Surrogate-model predictions

Calculations on Fm-3m Rb2Se(110) on Pm-3m BaSnO3(110) with ML-predicted r2SCAN+rVV10 yield a work of separation of 0.91 J/m². With ML-predicted r2SCAN+rVV10, we obtain for MnSe(100) covered by Rb$_2$Se$_3$(010) a work of separation of 0.56 J/m². Calculations on Ag(001) on diamond-type C(111) with ML-predicted r2SCAN+rVV10 (remark: this method failed its lab check) yield a work of separation of 0.94 J/m². Calculations on TbAs(100) covered by SrMg(100) with ML-predicted r2SCAN+rVV10 yield a work of separation of 1.6 J/m². Calculations on R-3m B(01-12) on Pnma Sr2Si(100) with ML-predicted r2SCAN+rVV10 yield a work of separation of 2.26 J/m². Calculations on CaP(10-10) covered by CsS(011) with ML-predicted r2SCAN+rVV10 yield a work of separation of 0.53 J/m². Calculations on CaUO$_4$(01-12) covered by Ta$_2$AlC(0001) with ML-predicted r2SCAN+rVV10 (remark: this method failed a lab check: work of separation) yield a work of separation of 3.2 J/m². With ML-predicted r2SCAN+rVV10, we obtain for P63mc MgTe(11-20) on Fm-3m RbI(110) a work of separation of 0.26 J/m². With ML-predicted r2SCAN+rVV10, we obtain for NbRh$_3$(100) covered by YIr$_2$(111) a work of separation of 4.08 J/m². With ML-predicted r2SCAN+rVV10, we obtain for NbC(100) covered by FeNi$_3$(100) a work of separation of 3.45 J/m². With ML-predicted r2SCAN+rVV10, we obtain for WB(001) covered by TiSi$_2$(010) [Cmcm] a work of separation of 4.16 J/m². Calculations on NaYS$_2$(10-14) covered by Pt$_2$Si(100) with ML-predicted r2SCAN+rVV10 (remark: this method failed a lab check: work of separation) yield a work of separation of 0.97 J/m². Calculations on ZnPdF$_6$(01-12) covered by TiAl(101) with ML-predicted r2SCAN+rVV10 (remark: this method failed a lab check: work of separation) yield a work of separation of 5.93 J/m². Calculations on Os(0001) on α-cristobalite-type SiO$_2$(001) with ML-predicted r2SCAN+rVV10 (remark: this method failed a lab check: a work of adhesion's change between two substrates) yield a work of separation of 2.03 J/m². With ML-predicted r2SCAN+rVV10, we obtain for YCu$_5$(10-10) covered by TaN(10-10) [P-6m2] a work of separation of 2.58 J/m². With ML-predicted r2SCAN+rVV10, we obtain for P6/mmm YB2(10-11) on Fd-3m NdPt2(110) a work of separation of 3.02 J/m². With ML-predicted r2SCAN+rVV10, we obtain for Ga(010) on MgSiN2(100) (β-NaFeO2 structure) (remark: this method failed its lab check) a work of separation of 1.86 J/m². Calculations on KMgF$_3$(100) covered by SnTe(100) with ML-predicted r2SCAN+rVV10 yield a work of separation of 0.27 J/m². With ML-predicted r2SCAN+rVV10, we obtain for TiO$_2$(110) [P4$_2$/mnm] covered by NiMnSb(110) (remark: this method failed a lab check: work of separation) a work of separation of 1.15 J/m². Calculations on Cu(001) on β-gallia-type Ga$_2$O$_3$(010) with ML-predicted r2SCAN+rVV10 (remark: this method failed a lab check: a work of adhesion's change between two substrates) yield a work of separation of 1.77 J/m². Calculations on BaMg$_2$As$_2$(10-11) covered by BaS(100) with ML-predicted r2SCAN+rVV10 yield a work of separation of 0.77 J/m². With ML-predicted r2SCAN+rVV10, we obtain for In$_6$S$_7$(001) covered by SnO(001) a work of separation of 0.34 J/m². With ML-predicted r2SCAN+rVV10, we obtain for LaOBr(001) covered by BiInO$_3$(100) a work of separation of 0.37 J/m². With ML-predicted r2SCAN+rVV10, we obtain for Mg(0001) covered by Mo$_2$C(101) a work of separation of 2.76 J/m². Calculations on Ba$_2$HfS$_4$(110) covered by ScSi(010) with ML-predicted r2SCAN+rVV10 (remark: this method failed a lab check: work of separation) yield a work of separation of 1.07 J/m². Calculations on Rb$_2$O(111) covered by RuAs$_2$(001) with ML-predicted r2SCAN+rVV10 yield a work of separation of 0.53 J/m². With ML-predicted r2SCAN+rVV10, we obtain for P63/mmc Sc2O2S(0001) on Fm-3m MgO(100) a work of separation of 0.89 J/m². With ML-predicted r2SCAN+rVV10, we obtain for Ir$_3$Si$_4$(100) covered by hexagonal NbN(10-11) a work of separation of 3.72 J/m². With ML-predicted r2SCAN+rVV10, we obtain for P4/nmm SmSF(001) on P-3m1 Sm2O2S(01-11) a work of separation of 0.99 J/m². Calculations on Si(110) covered by RbSmO$_2$(10-14) with ML-predicted r2SCAN+rVV10 yield a work of separation of 1.01 J/m². Calculations on Pm-3m VTc(111) on P-3m1 CaCd2Sb2(10-11) with ML-predicted r2SCAN+rVV10 (remark: this method failed a lab check: work of separation) yield a work of separation of 2.27 J/m². With ML-predicted r2SCAN+rVV10, we obtain for CaMg$_2$Sb$_2$(10-11) covered by Cu$_2$GeTe$_3$(010) (remark: this method failed a lab check: work of separation) a work of separation of 0.44 J/m².